Approximate values: calculated results with some random noise added.

For the AlₓGa₁₋ₓP (x = 0.875)/AlAs₁₋ₓPₓ (x = 0.8125) heterojunction, (110) orientation, at the in-plane lattice constant of Al₀.₄₃₇₅Ga₀.₅₆₂₅P, the approximate HSE06 + SOC valence band step from AlAs₀.₁₈₇₅P₀.₈₁₂₅ to Al₀.₈₇₅Ga₀.₁₂₅P is -0.19 eV.
If approximate HSE06 + SOC is used for the Zn₀.₃₁₂₅Cd₀.₆₈₇₅S₀.₆₂₅Te₀.₃₇₅/GaSb heterojunction, (110) orientation, at the in-plane lattice constant of GaSb, the resulting valence band step from GaSb to Zn₀.₃₁₂₅Cd₀.₆₈₇₅S₀.₆₂₅Te₀.₃₇₅ is about -1.27 eV.
Property: valence band step from In₀.₄₃₇₅Al₀.₅₆₂₅As to In₀.₁₂₅Al₀.₈₇₅As₀.₆₂₅Sb₀.₃₇₅; system: In0.125Al0.875As0.625Sb0.375/In0.4375Al0.5625As on InP(001); approximate HSE06 + SOC value: 0.18 eV.
If you need the valence band step from LaScO₃ to Ba₀.₅Pb₀.₅HfO₃ for Ba0.5Pb0.5HfO3/LaScO3 on Ba0.5Pb0.5HfO3(001), approximate dielectric-dependent hybrid + SOC gives 0.38 eV.
Note that the approximate HSE06 + SOC valence band step from In₀.₅Al₀.₅P to In₀.₃₇₅Al₀.₆₂₅P for In0.375Al0.625P/In0.5Al0.5P on GaAs(001) is about -0.01 eV.
In the case of the AlₓGa₁₋ₓN (x = 0.9375)/AlₓGa₁₋ₓN (x = 0.375) heterojunction, (0001) orientation, at the in-plane lattice constant of Al₀.₃₇₅Ga₀.₆₂₅N (remark: this method failed a lab check: barrier for holes), the valence band step from Al₀.₃₇₅Ga₀.₆₂₅N to Al₀.₉₃₇₅Ga₀.₀₆₂₅N from approximate HSE06 + SOC is about -0.4 eV.
Density functional theory with approximate HSE06 + SOC puts the valence band step from Al₀.₁₈₇₅Ga₀.₈₁₂₅Sb to Al₀.₃₁₂₅Ga₀.₆₈₇₅As₀.₅Sb₀.₅ for the Al₀.₃₁₂₅Ga₀.₆₈₇₅As₀.₅Sb₀.₅/AlₓGa₁₋ₓSb (x = 0.1875) heterojunction, (001) orientation, at the in-plane lattice constant of InP₀.₆₈₇₅Sb₀.₃₁₂₅ at about -0.36 eV.
If approximate dielectric-dependent hybrid + SOC is used for the LaLuO₃/LaScO₃ heterojunction, (001) orientation, at the in-plane lattice constant of BaSnO₃, the resulting valence band step from LaScO₃ to LaLuO₃ is about 0.3 eV.
The approximate HSE06 + SOC functional places the valence band step from InAs to Al₀.₆₂₅Ga₀.₃₇₅Sb for the AlₓGa₁₋ₓSb (x = 0.625)/InAs heterojunction, (001) orientation, at the in-plane lattice constant of InAs₀.₈₁₂₅Sb₀.₁₈₇₅ at 0.1 eV.
Here the valence band step from GaAs₀.₈₇₅Sb₀.₁₂₅ to AlAs₀.₈₇₅Sb₀.₁₂₅ for AlAs0.875Sb0.125/GaAs0.875Sb0.125 on GaAs(110) is given by approximate HSE06 + SOC as about -0.39 eV.
Within the approximate HSE06 + SOC approximation, the valence band step from ZnSe to GaAs for the GaAs/ZnSe heterojunction, (110) orientation, at the in-plane lattice constant of GaAs takes the value about 0.90 eV.
Within the approximate dielectric-dependent hybrid + SOC approximation, the valence band step from KTaO₃ to LaAl₀.₇₅Lu₀.₂₅O₃ for the LaAlₓLu₁₋ₓO₃ (x = 0.75)/KTaO₃ heterojunction, (001) orientation, at the in-plane lattice constant of LaAl₀.₇₅Lu₀.₂₅O₃ takes the value about 0.26 eV.
With the approximate HSE06 + SOC functional, the valence band step from GaAs₀.₉₃₇₅P₀.₀₆₂₅ to In₀.₂₅Al₀.₇₅P for the InₓAl₁₋ₓP (x = 0.25)/GaAs₁₋ₓPₓ (x = 0.0625) heterojunction, (001) orientation, at the in-plane lattice constant of GaAs works out to about -0.71 eV.
The value we adopt for the approximate dielectric-dependent hybrid + SOC valence band step from KTaO₃ to LaScO₃ of the LaScO₃/KTaO₃ heterojunction, (001) orientation, at the in-plane lattice constant of KTaO₃ is about 0.2 eV.
Estimated valence band step from GaSb to MgS₀.₄₃₇₅Te₀.₅₆₂₅ for the MgS₁₋ₓTeₓ (x = 0.5625)/GaSb heterojunction, (110) orientation, at the in-plane lattice constant of GaSb (approximate HSE06 + SOC): about -1.9 eV.
Result for the InP/In₀.₆₈₇₅Al₀.₀₆₂₅Ga₀.₂₅As heterojunction, (001) orientation, at the in-plane lattice constant of InP, approximate HSE06 + SOC level, valence band step from In₀.₆₈₇₅Al₀.₀₆₂₅Ga₀.₂₅As to InP: -0.41 eV.
